At the ML-r2SCAN+rVV10 level, CaTbTe2 in P4/mmm, #123 shows a shear modulus of 32.3 GPa. According to ML-r2SCAN+rVV10, TeBrCl in P2_1/c, #14 has an effective mass of electrons of 0.98 mₑ. At the ML-r2SCAN level, amorphous Ga68In25Al4Sn3 oxide (remark: a learned potential made the glass) shows a static dielectric constant ε_0 of 12.6. At the ML-r2SCAN+rVV10 with HSE06 band edges level, Re(0001) on Sn-ended CaSnO3(010) (orthorhombic perovskite structure) shows a Φ_Bn of 1.20 eV.